Learned estimates of DFT results for possibly hypothetical materials:

Formula & Space group & Theory & Highest plasma frequency [eV] \\
\hline
Ru$_{2}$ICl$_{5}$ & Pmmn, no. 59 & ML-r2SCAN+rVV10 & 2.22 \\